{"compound": "crystalline Nb3HfN4 gate on a-ZrO2", "method": "ML-r2SCAN meta-GGA", "remark": "a learned potential made the glass; this method failed a lab check", "effective work function [eV]": 3.60}
{"compound": "Be3Mo gate on a-Al2O3, interfacial oxygen 2 nm⁻²", "method": "ML-r2SCAN meta-GGA", "remark": "a learned potential made the glass; this method failed a lab check", "effective work function [eV]": 3.95}
{"compound": "ZrGa gate on a-SiO2", "method": "ML-r2SCAN meta-GGA", "remark": "a learned potential made the glass; this method failed a lab check", "effective work function [eV]": 3.95}
{"compound": "Rh3Mo gate on a-HfO2, interfacial oxygen 4.5 nm⁻²", "method": "ML-r2SCAN meta-GGA", "remark": "a learned potential made the glass; this method failed a lab check", "effective work function [eV]": 5.06}
{"compound": "Al3Nb gate on a-Al2O3", "method": "ML-r2SCAN meta-GGA", "remark": "a learned potential made the glass; this method failed a lab check", "effective work function [eV]": 3.73}
{"compound": "largely disordered La gate on a-Al2O3", "method": "ML-r2SCAN meta-GGA", "remark": "a learned potential made the glass; this method failed a lab check", "effective work function [eV]": 3.36}
{"compound": "crystalline MgNb gate on a-SiO2", "method": "ML-r2SCAN meta-GGA", "remark": "a learned potential made the glass; this method failed a lab check", "effective work function [eV]": 3.41}
{"compound": "PdLa gate on a-SiO2", "method": "ML-r2SCAN meta-GGA", "remark": "a learned potential made the glass; this method failed a lab check", "effective work function [eV]": 3.08}